Estimated by a model fitted to DFT

{"compound": "monoclinic Ga2O3", "system": "Cu interstitial directly beside the Na interstitial", "method": "ML-estimated HSE06", "remark": "shallow levels aren't counted", "transition level above valence band (+2/0) [eV]": 3.69}
{"compound": "monoclinic HfO2", "system": "one Ca atom in place of a host Hf atom adjacent to C at an interstitial site", "method": "ML-HSE06", "remark": "shallow levels aren't counted", "transition level above valence band (-3/-4) [eV]": 4.26}
{"compound": "cubic BAs", "space_group": "F-43m", "system": "Re replacing a B atom next to a Cu interstitial", "method": "ML-estimated HSE06", "remark": "shallow levels aren't counted", "thermodynamic charge transition level (+1/0) from the valence band [eV]": 1.42}
{"compound": "wurtzite AlN", "system": "Ta_Al substitution next to substitutional zinc on the aluminum sublattice", "method": "estimated HSE06", "remark": "shallow levels aren't counted", "thermodynamic +1/0 level above the valence band [eV]": 4.08}
{"compound": "HfZrO4", "space_group": "Pc", "system": "Zn_Zr-N_i pair, an ordered alloy", "method": "ML-HSE06", "remark": "shallow levels aren't counted", "thermodynamic charge transition level (0/-1) from the valence band [eV]": 2.6}
{"compound": "4H-SiC", "system": "sulfur replacing a carbon atom beside oxygen on the silicon site", "method": "ML-estimated HSE06", "remark": "shallow levels aren't counted", "ε(+1/0) referenced to the valence band edge [eV]": 1.77}
{"compound": "monoclinic ZrO2", "system": "Mg atom occupying a Zr site paired with a N atom at an interstitial site", "method": "surrogate HSE06", "remark": "shallow levels aren't counted", "ε(-1/-3) − E_V [eV]": 3.2}
{"compound": "B4 ZnO", "system": "first-neighbour pair formed by an extra Cu atom between lattice sites and the O vacancy", "method": "estimated HSE06", "remark": "shallow levels aren't counted", "E(+4/+3) − E_VBM [eV]": 0.06}
{"compound": "sapphire (Al2O3)", "system": "Se at a site normally held by O immediately neighbouring interstitial K", "method": "ML-predicted HSE06", "remark": "shallow levels aren't counted", "+2/+1 ionization level above the VBM [eV]": 1.52}
{"compound": "α-quartz GeO2", "system": "one Cu atom in an interstitial position paired with interstitial Cl at nearest-neighbour distance", "method": "estimated HSE06", "remark": "shallow levels aren't counted", "location of ε(+1/0) above the valence band edge [eV]": 2.79}
{"compound": "zinc-blende InP", "space_group": "F-43m", "system": "substitutional Ga on the P sublattice paired with an I atom occupying a P site", "method": "ML-estimated HSE06", "remark": "shallow levels aren't counted", "+3/+2 thermodynamic level (from VBM) [eV]": 0.04}
{"compound": "sinoite (Si2N2O)", "system": "B on the Si site paired with O replacing a N atom", "method": "ML-estimated HSE06", "remark": "shallow levels aren't counted", "energy of the 0/-2 transition above the valence band top [eV]": 6}
{"compound": "cubic GaAs", "system": "As at a site normally held by Ga as a nearest neighbour of the Na-on-Ga substitution", "method": "estimated HSE06", "remark": "shallow levels aren't counted", "-1/-2 charge-state transition energy above the VBM [eV]": 1.34}
{"compound": "hexagonal GaN", "system": "complex of C at a Ga site and Y at a Ga site", "method": "ML-predicted HSE06", "remark": "shallow levels aren't counted", "(+2/+1) level measured from the valence band maximum [eV]": 0.35}
{"compound": "molybdenite (molybdenum disulfide)", "space_group": "P6₃/mmc", "system": "Sn at the Mo position adjacent to vanadium in an interstitial position", "method": "surrogate HSE06", "remark": "shallow levels aren't counted", "(0/+1) charge transition level above the VBM [eV]": 0.03}
{"compound": "diamond cubic silicon", "space_group": "Fd3̄m, cubic", "system": "vacancy adjacent to vanadium at an interstitial site", "method": "ML-estimated HSE06 hybrid DFT", "remark": "shallow levels aren't counted", "transition level above valence band (0/-1) [eV]": 0.76}
{"compound": "bixbyite In2O3", "space_group": "Ia-3", "system": "Ca occupying one In site in the first coordination shell of one C atom in place of a host O atom", "method": "surrogate HSE06", "remark": "shallow levels aren't counted", "+3/+1 level relative to the VBM [eV]": 2.58}
{"compound": "α-quartz SiO2", "space_group": "P3221", "system": "P on the O sublattice as a nearest neighbour of interstitial Cu", "method": "ML-HSE06", "remark": "shallow levels aren't counted", "+4/+3 level, VBM-referenced [eV]": 0}
{"compound": "zircon-type ZrSiO4", "system": "Ba atom occupying a Zr site paired with a Ni_i interstitial", "method": "surrogate HSE06", "remark": "shallow levels aren't counted", "(0/-1) level measured from the valence band maximum [eV]": 3.42}
{"compound": "fluorite CeO2", "system": "O vacancy beside Zn in place of one Ce atom", "method": "surrogate HSE06", "remark": "shallow levels aren't counted", "transition level above valence band (-1/-2) [eV]": 3.19}
{"compound": "zinc-blende ZnS", "system": "vacant S site and N substituting for S side by side", "method": "estimated HSE06", "remark": "shallow levels aren't counted", "ε(+1/-1) referenced to the valence band edge [eV]": 1.99}
{"compound": "InGaZnO4", "space_group": "P2/m", "system": "complex of Ga on the In site and substitutional Sc on the In sublattice, an ordered alloy", "method": "estimated HSE06", "remark": "shallow levels aren't counted", "thermodynamic charge transition level (+1/0) from the valence band [eV]": 0.19}
{"compound": "zircon-type HfSiO4", "system": "C on Si's site next to Na on Hf's site", "method": "ML-predicted HSE06", "remark": "shallow levels aren't counted", "-1/-2 thermodynamic level (from VBM) [eV]": 1.73}
{"compound": "hexagonal La2O3", "system": "Al on La's site next to C on O's site", "method": "ML-estimated HSE06", "remark": "shallow levels aren't counted", "location of ε(0/-1) above the valence band edge [eV]": 3.37}